(001) BeB2O4 surface (space group Cmc2_1), from the bulk band edges; ML-r2SCAN; ionization energy 8.6 eV
AgAs15 (space group P-1); ML-r²SCAN+rVV10; shear modulus 16 GPa